Surrogate-model predictions

estimated r2SCAN+rVV10 gives orthorhombic ZrGeTe4(010) covered by TaN(10-11) [P-6m2] (remark: this method failed a lab check: work of separation) a work of separation per unit area of 2.19 J m-2.

estimated r2SCAN+rVV10 predicts that tetragonal CuGaTe2(110) covered by trigonal GeO2(01-11) has a work of separation per unit area of 1 J m-2.

estimated r2SCAN+rVV10 gives Fm-3m PtSn2(111) on Fm-3m CdO(100) (remark: this method failed a lab check: work of separation) a work of separation per unit area of 0.89 J m-2.

estimated r2SCAN+rVV10 predicts that the Ag(001)/LiTaO3(10−10) interface (remark: this method failed a lab check: a work of adhesion's change between two substrates) has an interface separation energy of 0.63 J m-2.

estimated r2SCAN+rVV10 predicts that monoclinic Pd5B2(100) covered by D0a TaNi3(100) has a work of separation per unit area of 3.68 J m-2.

estimated r2SCAN+rVV10 predicts that rhombohedral IrF3(01-12) covered by cubic TiRu(111) (remark: this method failed a lab check: work of separation) has a work of separation per unit area of 2.98 J m-2.

estimated r2SCAN+rVV10 predicts that L12 ScRh3(100) covered by rutile IrO2(110) has a work of separation per unit area of 3.79 J m-2.

estimated r2SCAN+rVV10 predicts that P63/mmc Dy(10-10) on Pm-3m CoGa(111) has a work of separation per unit area of 3.83 J m-2.

estimated r2SCAN+rVV10 predicts that cubic HfC(100) covered by tetragonal CuAl2(101) has a work of separation per unit area of 2.44 J m-2.

estimated r2SCAN+rVV10 gives orthorhombic Y3TaO7(110) covered by scheelite CaWO4(112) a work of separation per unit area of 2.13 J m-2.

estimated r2SCAN+rVV10 predicts that Fm-3m HfN(100) on Im-3m V(100) has a work of separation per unit area of 3.31 J m-2.

estimated r2SCAN+rVV10 predicts that Fm-3m Ir2P(100) on I4/mcm Ir3Si(001) has a work of separation per unit area of 5.28 J m-2.

estimated r2SCAN+rVV10 gives the Pd(001)/Na2O(110) interface (remark: this method failed a lab check: a work of adhesion's change between two substrates) an interface separation energy of 1.48 J m-2.

estimated r2SCAN+rVV10 gives cubic CrN(100) covered by tetragonal MoO2(100) (remark: this method failed a lab check: work of separation) a work of separation per unit area of 0.94 J m-2.

estimated r2SCAN+rVV10 predicts that hexagonal MnBi(10-10) covered by pyrochlore Bi2Ru2O7(110) has a work of separation per unit area of 1.71 J m-2.

estimated r2SCAN+rVV10 predicts that cubic BAs(110) covered by cubic FeNi3(110) (remark: this method failed a lab check: work of separation) has a work of separation per unit area of 3.58 J m-2.